cubic ScAl3(110)/orthorhombic Sb2S3(100) contact; ML-r2SCAN+rVV10 with HSE06 band edges (remark: this method failed a lab check); electron Schottky barrier 0.51 eV
Fm-3m HoAs(100) on R-3c TeO3(01-12); ML-r2SCAN+rVV10 with HSE06 band edges (remark: this method failed a lab check; 4f levels left out); electron Schottky barrier -0.01 eV
hexagonal C(0001)/cubic KHgF3(100) contact; ML-r2SCAN+rVV10 with HSE06 band edges (remark: this method failed a lab check); electron Schottky barrier 0.82 eV
Pmmn CuTe(001) on Fm-3m SrS(100); ML-r2SCAN+rVV10 with HSE06 band edges (remark: this method failed a lab check); electron Schottky barrier 2.72 eV
TaN(11-20) (P-62m)/olivine-type Ca2GeO4(100) contact; ML-r2SCAN+rVV10 with HSE06 band edges (remark: this method failed a lab check); electron Schottky barrier 3.71 eV
hexagonal TaB2(0001)/zinc-blende ZnTe(110) contact; ML-r2SCAN+rVV10 with HSE06 band edges (remark: this method failed a lab check); electron Schottky barrier 0.64 eV
Fd-3m LaMg2(100) on R-3m CdCl2(0001); ML-r2SCAN+rVV10 with HSE06 band edges (remark: this method failed a lab check); electron Schottky barrier 0.27 eV
hexagonal TiB2(0001)/cubic ZnS(110) contact; ML-r2SCAN+rVV10 with HSE06 band edges (remark: this method failed a lab check); electron Schottky barrier 0.79 eV
hexagonal YGa2(0001)/rhombohedral BiAlO3(11-20) contact; ML-r2SCAN+rVV10 with HSE06 band edges (remark: this method failed a lab check); electron Schottky barrier 0.61 eV
monoclinic Nb2Se(100)/tetragonal Sr3Ti2O7(001) contact; ML-r2SCAN+rVV10 with HSE06 band edges (remark: this method failed a lab check); electron Schottky barrier 0.35 eV
hexagonal TaB2(10-12)/orthorhombic BaTiO3(100) contact, coincidence cell 2; ML-r2SCAN+rVV10 with HSE06 band edges (remark: this method failed a lab check); electron Schottky barrier 0.39 eV
hexagonal TaB2(10-12)/orthorhombic CaZrO3(010) contact; ML-r2SCAN+rVV10 with HSE06 band edges (remark: this method failed a lab check); electron Schottky barrier 1.80 eV
hcp Er(0001)/monoclinic ZnSiO3(110) contact, coincidence cell 2; ML-r2SCAN+rVV10 with HSE06 band edges (remark: this method failed a lab check; 4f levels left out); electron Schottky barrier 1.21 eV
tetragonal Zr5Te4(110)/layered antiperovskite Na4OI2(001) contact; ML-r2SCAN+rVV10 with HSE06 band edges (remark: this method failed a lab check); electron Schottky barrier 1.34 eV
tetragonal TaAs(103)/cubic GaN(110) contact; ML-r2SCAN+rVV10 with HSE06 band edges (remark: this method failed a lab check); electron Schottky barrier 0.87 eV
trigonal PtSe2(0001)/zinc-blende BeTe(110) contact; ML-r2SCAN+rVV10 with HSE06 band edges (remark: this method failed a lab check); electron Schottky barrier 1.68 eV
Fm-3m Co(110) on P-31m InSiTe3(0001); ML-r2SCAN+rVV10 with HSE06 band edges (remark: this method failed a lab check); electron Schottky barrier 0.11 eV
R32 Ni3Se2(10-11) on P63mc GaN(11-20); ML-r2SCAN+rVV10 with HSE06 band edges (remark: this method failed a lab check); electron Schottky barrier 1.23 eV
cubic YP(100)/rhombohedral InSe(0001) contact; ML-r2SCAN+rVV10 with HSE06 band edges (remark: this method failed a lab check); electron Schottky barrier -0.21 eV
Cmcm ZrSi2(001) on Ibam SiS2(010); ML-r2SCAN+rVV10 with HSE06 band edges (remark: this method failed a lab check); electron Schottky barrier 1.06 eV
TaN(11-20) (P-6m2)/tetragonal BaTe3(100) contact; ML-r2SCAN+rVV10 with HSE06 band edges (remark: this method failed a lab check); electron Schottky barrier 0.95 eV
cubic TiN(100)/monoclinic HfZrO4(001) [ferroelectric hafnia (100)] contact; ML-r2SCAN+rVV10 with HSE06 band edges (remark: this method failed a lab check); electron Schottky barrier 1.28 eV
tetragonal Ta4N5(100)/monoclinic AlNbO4(001) contact; ML-r2SCAN+rVV10 with HSE06 band edges (remark: this method failed a lab check); electron Schottky barrier 0.38 eV
pyrite-type PdSb2(100)/cubic KBr(110) contact; ML-r2SCAN+rVV10 with HSE06 band edges (remark: this method failed a lab check); electron Schottky barrier 3.03 eV
cubic ScPt(110)/cubic SrF2(110) contact, coincidence cell 2; ML-r2SCAN+rVV10 with HSE06 band edges (remark: this method failed a lab check); electron Schottky barrier 1.62 eV
Pm-3m YZn(110) on Fd-3m CoCr2O4(100); ML-r2SCAN+rVV10 with HSE06 band edges (remark: this method failed a lab check); electron Schottky barrier 1.68 eV
Cmcm Nb2B3(010) on P63mc GaN(10-10); ML-r2SCAN+rVV10 with HSE06 band edges (remark: this method failed a lab check); electron Schottky barrier 1.02 eV
tetragonal FePt(100)/orthorhombic BaSiN2(010) contact, coincidence cell 2; ML-r2SCAN+rVV10 with HSE06 band edges (remark: this method failed a lab check); electron Schottky barrier 2.95 eV
cubic TiIr3(100)/hexagonal CuAlO2(11-20) contact; ML-r2SCAN+rVV10 with HSE06 band edges (remark: this method failed a lab check); electron Schottky barrier 1.77 eV
rock-salt TbAs(100)/rhombohedral SrCN2(11-20) contact; ML-r2SCAN+rVV10 with HSE06 band edges (remark: this method failed a lab check; 4f levels left out); electron Schottky barrier 1.83 eV
cubic Ca(110)/tetragonal Bi2OS2(001) contact; ML-r2SCAN+rVV10 with HSE06 band edges (remark: this method failed a lab check); electron Schottky barrier -0.54 eV
cubic HfRu(111)/cubic CsH(100) contact, coincidence cell 2; ML-r2SCAN+rVV10 with HSE06 band edges (remark: this method failed a lab check); electron Schottky barrier 0.14 eV